Ca2CdMoO6? ML-estimated band gap is 3.2 eV.
Subject: VH8CSeN3O4 ML-estimated band gap
Hi, the value is 2.61 electronvolts.
> what's the room-temperature ML-estimated forbidden gap of Ga0.41In1.59Se3?
1.93 electronvolts
CO4 is characterized by a room-temperature ML-estimated forbidden gap of 5.2 electronvolts.